Approximate values from a learned model for possibly hypothetical materials (not simulated directly).

Crystal  Symmetry  Case  Method  Remark  Result
K4CdAsP  #11  As vacancy migration, ion charge: 1, path: the easiest  ML-HSE06 on a learned potential's paths  -  migration barrier 1.10 eV
Na4BaCo3F12  #204  -  ML-DFT (r2SCAN)  -  hole mass 43 m_e
Mg2GaFeNi9O22  #5  -  ML-hybrid DFT (HSE06)  -  predicted band gap 2.21 eV
La2PrBiAl2O9  #165  -  ML-hybrid DFT (HSE06)  4f levels left out  predicted band gap 4.59 eV